formula, functional, remark, result
"Cu2ZnSnS4 (001) (I-4) with a SrZrO3 (001) (Pnma) overlayer, lattice match 2", ML-r2SCAN+rVV10 with HSE06 band edges, -, barrier height for holes going from SrZrO3 to Cu2ZnSnS4 -2.47 eV
CuInO2 (01-12) (R-3m) with a 4H SiC (10-10) overlayer, ML-r2SCAN+rVV10 with HSE06 band edges, -, barrier height for holes going from SiC to CuInO2 -0.26 eV
Immm Na2PtO2(010) on Pmc21 ScAlN2(110) [wurtzite (10-10)], ML-r2SCAN+rVV10 with HSE06 band edges, -, barrier height for holes going from Na2PtO2 to ScAlN2 -0.11 eV
CaZrO3 (010) (Pnma) with a LiF (100) (Fm-3m) overlayer, ML-r2SCAN+rVV10 with HSE06 band edges, -, barrier height for holes going from LiF to CaZrO3 -3.15 eV
RbHoSe2 (10-14) (R-3m) with a GeF2 (011) (P212121) overlayer, ML-r2SCAN+rVV10 with HSE06 band edges, 4f levels left out, barrier height for holes going from GeF2 to RbHoSe2 -1.97 eV
YF3 (101) (Pnma) with a GdTaO4 (010) (P2/c) overlayer, ML-r2SCAN+rVV10 with HSE06 band edges, 4f levels left out, barrier height for holes going from GdTaO4 to YF3 2.58 eV
"YFeO3 (100) (Pnma) with a CuBSe2 (101) (I-42d) overlayer, lattice match 2", ML-r2SCAN+rVV10 with HSE06 band edges, -, barrier height for holes going from CuBSe2 to YFeO3 2.21 eV
CuAlO2 (01-12) (R-3m) with a ZrMo2O8 (20-1) (C2/c) overlayer, ML-r2SCAN+rVV10 with HSE06 band edges, -, barrier height for holes going from ZrMo2O8 to CuAlO2 -2.84 eV
ZnTe (110) (F-43m) with a NdSe2 (100) (P21/c) overlayer, ML-r2SCAN+rVV10 with HSE06 band edges, 4f levels left out, barrier height for holes going from NdSe2 to ZnTe -0.22 eV
ZnTe (110) (F-43m) with an AgGaS2 (101) (I-42d) overlayer, ML-r2SCAN+rVV10 with HSE06 band edges, -, barrier height for holes going from AgGaS2 to ZnTe -0.77 eV
GeSb2Te4 (0001) (R-3m) with a Ca3SiO (110) (Pnma) overlayer, ML-r2SCAN+rVV10 with HSE06 band edges, -, barrier height for holes going from Ca3SiO to GeSb2Te4 0.58 eV
AlSb (100) (F-43m) with a MgAl2O4 (110) (Fd-3m) overlayer, ML-r2SCAN+rVV10 with HSE06 band edges, -, barrier height for holes going from MgAl2O4 to AlSb -4.30 eV
In2O3 (100) (Ia-3) with a CaHBr (001) (P4/nmm) overlayer, ML-r2SCAN+rVV10 with HSE06 band edges, -, barrier height for holes going from CaHBr to In2O3 0.54 eV
Fm-3m PbS(100) on F-43m TiPtSi(110), ML-r2SCAN+rVV10 with HSE06 band edges, -, barrier height for holes going from PbS to TiPtSi -0.05 eV
Ca3SnO (100) (Pm-3m) with a CdZnTe2 (100) (P-4m2) [zincblende (110)] overlayer, ML-r2SCAN+rVV10 with HSE06 band edges, -, barrier height for holes going from CdZnTe2 to Ca3SnO -1.73 eV
CeO2 (111) (Fm-3m) with a LaSeF (0001) (P63/mmc) overlayer, ML-r2SCAN+rVV10 with HSE06 band edges, -, barrier height for holes going from LaSeF to CeO2 1.95 eV